Machine-learning estimates, not calculations

formula  space group  system  method  result
InGaZnO4  P2/m  substitutional Al on the In site and N substituting for O side by side, an ordered alloy  ML-predicted HSE06  binding energy (positive if they attract) (Al_In(0) + N_O(+5) → Al_In–N_O(+5)) 0.74 eV
o-HfO2  Pca21  Si_Hf-Mn_i pair  surrogate HSE06  complex binding energy for total charge 0 1.2 eV
wurtzite AlN  P63mc  P replacing a N atom paired with Sc substituting for Al  ML-predicted HSE06  binding energy (positive if they attract) (between neutral defects) -0.1 eV
Hf0.5Zr0.5O2 in hafnia's polar orthorhombic form, with Hf and Zr in alternate (001) planes  -  first-neighbour pair formed by La on the Zr sublattice and interstitial Cu  ML-estimated HSE06  binding energy at E_F = mid-gap 0.33 eV